Machine-learning estimates, not calculations

Fm-3m NaBr(100) on F-43m CdSe(100) / ML-predicted r2SCAN+rVV10 / work of separation W_sep 0.45 J/m2
AlPO₄(0001)/Na₂Se(111) stack / ML-predicted r2SCAN+rVV10 / work of separation W_sep 1.37 J/m2
hexagonal GaN(11-20)/SrMnO₃(100) stack / ML-predicted r2SCAN+rVV10 / work of separation W_sep 3.06 J/m2
NdMg₂(100)/NiSi(111) stack / ML-predicted r2SCAN+rVV10 / work of separation W_sep 3.05 J/m2
Sr₃BiN(110)/Cu₂ZnSnS₄(100) stack / ML-predicted r2SCAN+rVV10 / work of separation W_sep 1.13 J/m2
WN(0001)/Ag(111) stack / ML-predicted r2SCAN+rVV10 / work of separation W_sep 3.53 J/m2
tetragonal MoO₂(101)/AlInN₂(010) [wurtzite (10-10)] stack / ML-predicted r2SCAN+rVV10 (remark: this method failed a lab check: work of separation) / work of separation W_sep 1.43 J/m2
SrTl(110)/Ti(10-10) stack / ML-predicted r2SCAN+rVV10 / work of separation W_sep 2.12 J/m2
Cmc21 MoP2(010) on I4/m CsAgO(110) / ML-predicted r2SCAN+rVV10 (remark: this method failed a lab check: work of separation) / work of separation W_sep 0.57 J/m2
Pt(001) bonded to FeB-structured TiB(210) / ML-predicted r2SCAN+rVV10 (remark: this method has passed no lab check, and failed one on pairs that react) / work of separation W_sep 5.36 J/m2
V₃Si(100)/GeSe(100) stack / ML-predicted r2SCAN+rVV10 (remark: this method failed a lab check: work of separation) / work of separation W_sep 2.46 J/m2
Tc(10-10)/BaAgP(10-10) stack / ML-predicted r2SCAN+rVV10 (remark: this method failed a lab check: work of separation) / work of separation W_sep 2.08 J/m2
KAs(001)/SnSe₂(0001) stack / ML-predicted r2SCAN+rVV10 / work of separation W_sep 0.59 J/m2
Ni(110)/ThNi₂(10-10) stack / ML-predicted r2SCAN+rVV10 / work of separation W_sep 4.25 J/m2
LiPd(0001)/AgInSe₂(110) stack / ML-predicted r2SCAN+rVV10 (remark: this method failed a lab check: work of separation) / work of separation W_sep 1.62 J/m2
Na(111)/Ta(111) stack / ML-predicted r2SCAN+rVV10 / work of separation W_sep 1.37 J/m2
Fm-3m PtSn2(110) on Pm-3m ZrRu(110) / ML-predicted r2SCAN+rVV10 / work of separation W_sep 3.31 J/m2
Co₂MnSn(111)/TaB(111) stack / ML-predicted r2SCAN+rVV10 / work of separation W_sep 4.83 J/m2
LaPt₂(111)/SnO₂(101) stack / ML-predicted r2SCAN+rVV10 (remark: this method failed a lab check: work of separation) / work of separation W_sep 3.6 J/m2
Na(110) bonded to Fe2P-structured Pd₂Si(10−11) / ML-predicted r2SCAN+rVV10 (remark: this method has passed no lab check, and failed one on pairs that react) / work of separation W_sep 1.54 J/m2
Ti₂AlN(10-10)/V₃S(110) stack / ML-predicted r2SCAN+rVV10 / work of separation W_sep 1.88 J/m2
LaNbO₄(110)/BiNbO₄(110) stack / ML-predicted r2SCAN+rVV10 / work of separation W_sep 1.22 J/m2
Pm-3m RuAl(111) on Pnma IrSi(011) / ML-predicted r2SCAN+rVV10 / work of separation W_sep 4.61 J/m2
Er(0001)/HfS₂(0001) stack / ML-predicted r2SCAN+rVV10 (remark: this method failed a lab check: work of separation) / work of separation W_sep 2.62 J/m2
MgCu₂(110)/Ti₉Se₂(100) stack / ML-predicted r2SCAN+rVV10 / work of separation W_sep 3.3 J/m2
Ag₃PS₄(100)/TbAsO₄(100) stack / ML-predicted r2SCAN+rVV10 / work of separation W_sep 0.63 J/m2
P63/mmc AuSn(10-11) on P42/ncm AuI(001) / ML-predicted r2SCAN+rVV10 (remark: this method failed a lab check: work of separation) / work of separation W_sep 0.42 J/m2
P63mc ZnO(0001)A on P63/mmc Al5C3N(0001) / ML-predicted r2SCAN+rVV10 / work of separation W_sep 2.68 J/m2
P63/mmc Li3As(10-11) on P3121 B2O3(01-11) / ML-predicted r2SCAN+rVV10 / work of separation W_sep 0.99 J/m2
Hf₅Te₄(100)/V(110) stack / ML-predicted r2SCAN+rVV10 / work of separation W_sep 2.08 J/m2
Ru(0001) bonded to MoSi-terminated A15-structured Mo₃Si(001) / ML-predicted r2SCAN+rVV10 (remark: this method has passed no lab check, and failed one on pairs that react) / work of separation W_sep 4.91 J/m2
AlB₂(10-11)/CdSnAs₂(110) stack / ML-predicted r2SCAN+rVV10 (remark: this method failed a lab check: work of separation) / work of separation W_sep 1.16 J/m2